Compound & Symmetry & Method & Result \\
\hline
LiCuTa2O6 & R3, #146 & ML-r2SCAN meta-GGA & hole effective mass along the c axis 11.8 m_e \\
interface of Al0.375Ga0.625As0.8125P0.1875 with ZnS0.25Se0.5625Te0.1875, strained to Si0.15625Ge0.84375 (001) & - & ML-HSE06 + spin-orbit coupling & predicted band gap of ZnS0.25Se0.5625Te0.1875 2.06 eV \\